* hexagonal BaAgP(10-12) with a fcc Pt(111) overlayer: ML-r2SCAN+rVV10 with HSE06 band edges (remark: this method failed a lab check) barrier height ΦBn 0.53 eV
* rock-salt LiI(100) with a rhombohedral NiS(11-20) overlayer: ML-r2SCAN+rVV10 with HSE06 band edges (remark: this method failed a lab check) barrier height ΦBn 3.83 eV
* Pm-3m ZrRu(111) on P63mc GaN(11-20): ML-r2SCAN+rVV10 with HSE06 band edges (remark: this method failed a lab check) barrier height ΦBn 1.07 eV
* P6/mmm LaGa2(10-12) on P3221 SiO2(10-10): ML-r2SCAN+rVV10 with HSE06 band edges (remark: this method failed a lab check) barrier height ΦBn 2.86 eV
* orthorhombic YAlO3(001) with a trigonal Sb2Te(0001) overlayer: ML-r2SCAN+rVV10 with HSE06 band edges (remark: this method failed a lab check) barrier height ΦBn 4.17 eV
* cubic TiNiSn(110) with a hexagonal Zr5Al3C(10-10) overlayer: ML-r2SCAN+rVV10 with HSE06 band edges (remark: this method failed a lab check) barrier height ΦBn -0.01 eV
* tetragonal Ba2HfS4(110) with a hexagonal Mg(0001) overlayer: ML-r2SCAN+rVV10 with HSE06 band edges (remark: this method failed a lab check) barrier height ΦBn -0.53 eV
* cubic CrN(100) with a hexagonal YCu5(10-10) overlayer: ML-r2SCAN+rVV10 with HSE06 band edges (remark: this method failed a lab check) barrier height ΦBn 0.43 eV
* TiO2(101) [I41/amd] with a monoclinic TaSe3(001) overlayer: ML-r2SCAN+rVV10 with HSE06 band edges (remark: this method failed a lab check) barrier height ΦBn 0.61 eV
* cubic SnTe(110) with a cubic TiIr3(110) overlayer: ML-r2SCAN+rVV10 with HSE06 band edges (remark: this method failed a lab check) barrier height ΦBn 0.38 eV
* tetragonal SnO2(100) with a fcc Au(111) overlayer: ML-r2SCAN+rVV10 with HSE06 band edges (remark: this method failed a lab check) barrier height ΦBn -0.22 eV
* cubic BaO(100) with a rhombohedral Ti5Al2C3(0001) overlayer: ML-r2SCAN+rVV10 with HSE06 band edges (remark: this method failed a lab check) barrier height ΦBn 0.11 eV
* tetragonal InGaP2(112) [zincblende (110)] with a tetragonal TiAl3(001) overlayer: ML-r2SCAN+rVV10 with HSE06 band edges (remark: this method failed a lab check) barrier height ΦBn 0.84 eV
* Fm-3m Au(111) on Fm-3m NaCl(100): ML-r2SCAN+rVV10 with HSE06 band edges (remark: this method failed a lab check) barrier height ΦBn 3.57 eV
* cubic AlP(110) with a bcc W(100) overlayer: ML-r2SCAN+rVV10 with HSE06 band edges (remark: this method failed a lab check) barrier height ΦBn 0.74 eV
* Fm-3m Pt(110) on P-4m2 InGaP2(001) [zincblende (100)]: ML-r2SCAN+rVV10 with HSE06 band edges (remark: this method failed a lab check) barrier height ΦBn 0.96 eV
* P6/mmm LaGa2(10-12) on F-43m GaAs(110): ML-r2SCAN+rVV10 with HSE06 band edges (remark: this method failed a lab check) barrier height ΦBn 0.76 eV
* monoclinic As2S3(010) with a hexagonal ScTe(10-10) overlayer: ML-r2SCAN+rVV10 with HSE06 band edges (remark: this method failed a lab check) barrier height ΦBn 0.83 eV
* tetragonal ThOS(001) with a fcc Cu(111) overlayer: ML-r2SCAN+rVV10 with HSE06 band edges (remark: this method failed a lab check) barrier height ΦBn -0.25 eV
* cubic Cu3VS4(100) with a fcc Ag(111) overlayer: ML-r2SCAN+rVV10 with HSE06 band edges (remark: this method failed a lab check) barrier height ΦBn 0.66 eV
* PbFCl-type NdSF(001) with a tetragonal MoSi2(101) overlayer: ML-r2SCAN+rVV10 with HSE06 band edges (remark: this method failed a lab check; 4f levels left out) barrier height ΦBn -0.22 eV
* Fm-3m Al(111) on Pca21 ZrO2(110): ML-r2SCAN+rVV10 with HSE06 band edges (remark: this method failed a lab check) barrier height ΦBn 1.13 eV
* orthorhombic ZnGeN2(100) with a trigonal Sc2C(0001) overlayer: ML-r2SCAN+rVV10 with HSE06 band edges (remark: this method failed a lab check) barrier height ΦBn 0.98 eV
* Pbam Ru5Si3(010) on P42/mnm MnF2(100): ML-r2SCAN+rVV10 with HSE06 band edges (remark: this method failed a lab check) barrier height ΦBn 2.67 eV
* rhombohedral TlSbTe2(10-11) with a cubic TiN(100) overlayer: ML-r2SCAN+rVV10 with HSE06 band edges (remark: this method failed a lab check) barrier height ΦBn -0.26 eV
* Fm-3m ErAs(100) on Pnma LaYO3(100): ML-r2SCAN+rVV10 with HSE06 band edges (remark: this method failed a lab check; 4f levels left out) barrier height ΦBn 2.88 eV
* β-ThCl4(001) with a hexagonal Cr2AlC(0001) overlayer: ML-r2SCAN+rVV10 with HSE06 band edges (remark: this method failed a lab check) barrier height ΦBn 0.86 eV
* hexagonal SrIn2P2(0001) with a hexagonal WB2(10-12) overlayer: ML-r2SCAN+rVV10 with HSE06 band edges (remark: this method failed a lab check) barrier height ΦBn 0.91 eV
* orthorhombic LaYO3(110) with an orthorhombic Pd7Se4(100) overlayer: ML-r2SCAN+rVV10 with HSE06 band edges (remark: this method failed a lab check) barrier height ΦBn 3.89 eV
* Im-3m Fe(110) on R-3c LaAlO3(01-12): ML-r2SCAN+rVV10 with HSE06 band edges (remark: this method failed a lab check) barrier height ΦBn 2.19 eV
* Cmcm TiSi2(010) on R-3c PrAlO3(0001): ML-r2SCAN+rVV10 with HSE06 band edges (remark: this method failed a lab check; 4f levels left out) barrier height ΦBn 1.16 eV
* I41md TaAs(001) on Pbca HfO2(010): ML-r2SCAN+rVV10 with HSE06 band edges (remark: this method failed a lab check) barrier height ΦBn 1.28 eV